Surrogate-model predictions for materials that may not exist (not simulated directly):

formula  theory  remark  result
Ca/AlN (0001̄) Schottky contact  ML-r2SCAN with HSE06 band edges  this method failed a lab check  electron barrier 2.41 eV
BiNbO₄ (110) on a trigonal SiO₂ (101̄1) substrate, coincidence cell 3  ML-r2SCAN+rVV10 with HSE06 band edges  -  valence offset (film less substrate) 1.17 eV